crystal  symmetry  case  functional  remark  charge-state transition level (+/0) referenced to the VBM [eV]
tetragonal NaLi3SiO4  No. 88  iron atom occupying a lithium lattice site (Fe_Li)  ML-r2SCAN with HSE06 band edges  further charges may be stable  5.0
tetragonal ZnSnAs2  No. 122  vacant zinc site (Va_Zn)  ML-HSE06  further charges may be stable  0.2
trigonal YRhTeS6  No. 163  vacant tellurium site (Va_Te)  ML-DD-RSH-CAM  further charges may be stable  0.8
cubic Ca8Br9Cl3O2  No. 223  hydrogen atom occupying an oxygen lattice site (H_O)  ML-HSE06  further charges may be stable  4.0